Formula & Symmetry & System & Method & Result \\
\hline
KSmPo2 & R-3m & at 300 K & ML-r2SCAN+rVV10 & phonon thermal conductivity of the isotopically pure crystal 2.39 W m-1 K-1 \\
orthorhombic KCaVO4 & P212121, orthorhombic & - & ML-r2SCAN+rVV10 & isotopically pure average lattice thermal conductivity at 300 K (r2SCAN, BTE) 1.62 W m-1 K-1 \\
SnTeWO8 & P-1 & temperature: 300 & ML-r2SCAN+rVV10 & isotopically pure average lattice thermal conductivity at 300 K (r2SCAN, BTE) 21.6 W m-1 K-1 \\
tetragonal Mg2NbN3 & I4/m, tetragonal & T = 300 K & ML-r²SCAN & phonon thermal conductivity of the isotopically pure crystal 25.3 W m-1 K-1 \\
monoclinic Cu2CdGeOS3 & Cm, monoclinic & T = 300 K & ML-r²SCAN & phonon thermal conductivity of the isotopically pure crystal 3.7 W m-1 K-1 \\
rhombohedral CsNa2P11 & R32, rhombohedral & temperature: 300 & ML-r²SCAN & isotopically pure average lattice thermal conductivity at 300 K (r2SCAN, BTE) 0.38 W m-1 K-1 \\
trigonal Ba2SiO4 & P-3m1, trigonal & T = 300 K & ML-r²SCAN & phonon thermal conductivity of the isotopically pure crystal 1.23 W m-1 K-1 \\
ScAl3In2Te2WO18 & P2/c & temperature: 300 & ML-r²SCAN & isotopically pure average lattice thermal conductivity at 300 K (r2SCAN, BTE) 9.4 W m-1 K-1 \\
trigonal KPt2Se3 & P-3m1, trigonal & - & ML-r2SCAN+rVV10 & isotopically pure average lattice thermal conductivity at 300 K (r2SCAN, BTE) 3.12 W m-1 K-1 \\
tetragonal MgMnTeO6 & P-4, tetragonal & T = 300 K & ML-r2SCAN+U & phonon thermal conductivity of the isotopically pure crystal 16.7 W m-1 K-1 \\
monoclinic Mg2BeIn2Ga4Se12 & P21, monoclinic & T = 300 K & ML-r2SCAN+rVV10 & phonon thermal conductivity of the isotopically pure crystal 3.8 W m-1 K-1 \\
tetragonal YAgTe2O8 & I-4, tetragonal & T = 300 K & ML-r²SCAN & phonon thermal conductivity of the isotopically pure crystal 2.20 W m-1 K-1 \\
Ga2Se5 & C2 & at 300 K & ML-r²SCAN & phonon thermal conductivity of the isotopically pure crystal 3.00 W m-1 K-1 \\
Cu2ZnSiSe4 & I-42m & - & ML-r2SCAN+rVV10 & isotopically pure average lattice thermal conductivity at 300 K (r2SCAN, BTE) 5.8 W m-1 K-1 \\
tetragonal SrZnPF & P4/nmm, tetragonal & T = 300 K & ML-r²SCAN & phonon thermal conductivity of the isotopically pure crystal 6.0 W m-1 K-1 \\
RhTaO4 & I41md & temperature: 300 & ML-r²SCAN & isotopically pure average lattice thermal conductivity at 300 K (r2SCAN, BTE) 16.1 W m-1 K-1 \\
monoclinic C7HClKNO4 & P21/c, monoclinic & T = 300 K & ML-r2SCAN+rVV10 & phonon thermal conductivity of the isotopically pure crystal 1.12 W m-1 K-1 \\
monoclinic FeAsP2 & P21/c, monoclinic & temperature: 300 & ML-r²SCAN & isotopically pure average lattice thermal conductivity at 300 K (r2SCAN, BTE) 28.4 W m-1 K-1 \\
PtGe11O24 & C2 & at 300 K & ML-r²SCAN & phonon thermal conductivity of the isotopically pure crystal 14.9 W m-1 K-1 \\
Ca4SnAs4 & P-43n & - & ML-r2SCAN+rVV10 & isotopically pure average lattice thermal conductivity at 300 K (r2SCAN, BTE) 1.69 W m-1 K-1 \\
LiGa3SnP2Se4 & P-1 & - & ML-r²SCAN & isotopically pure average lattice thermal conductivity at 300 K (r2SCAN, BTE) 5.3 W m-1 K-1 \\
monoclinic Li5BeReO7 & C2/m, monoclinic & T = 300 K & ML-r²SCAN & phonon thermal conductivity of the isotopically pure crystal 4.6 W m-1 K-1 \\
Nd4Cu2O7 & C2/m & at 300 K & ML-r²SCAN & phonon thermal conductivity of the isotopically pure crystal 2.71 W m-1 K-1 \\
monoclinic La2Mo3O12 & C2/c, monoclinic & T = 300 K & ML-r2SCAN+U & phonon thermal conductivity of the isotopically pure crystal 1.39 W m-1 K-1 \\
monoclinic CeAl2InP8 & Pm, monoclinic & - & ML-r²SCAN & isotopically pure average lattice thermal conductivity at 300 K (r2SCAN, BTE) 4.4 W m-1 K-1 \\
monoclinic Os4ZnAl6Ge & P2, monoclinic & - & ML-r2SCAN+rVV10 & isotopically pure average lattice thermal conductivity at 300 K (r2SCAN, BTE) 7.7 W m-1 K-1 \\
MgMn3Br2F6 & P21 & at 300 K & ML-r2SCAN+U & phonon thermal conductivity of the isotopically pure crystal 2.01 W m-1 K-1 \\
triclinic Bi2FeInO6 & P1, triclinic & T = 300 K & ML-r2SCAN+U & phonon thermal conductivity of the isotopically pure crystal 2.55 W m-1 K-1 \\
LaMgGaS4 & Imma & at 300 K & ML-r²SCAN & phonon thermal conductivity of the isotopically pure crystal 2.99 W m-1 K-1 \\
trigonal BaSrZn2TeSeO2 & P3m1, trigonal & T = 300 K & ML-r²SCAN & phonon thermal conductivity of the isotopically pure crystal 3.7 W m-1 K-1 \\
monoclinic K2MgHfS4 & P2/m, monoclinic & - & ML-r2SCAN+rVV10 & isotopically pure average lattice thermal conductivity at 300 K (r2SCAN, BTE) 2.83 W m-1 K-1 \\
rhombohedral SrBi2Te4 & R-3m, rhombohedral & T = 300 K & ML-r2SCAN+rVV10 & phonon thermal conductivity of the isotopically pure crystal 1.83 W m-1 K-1 \\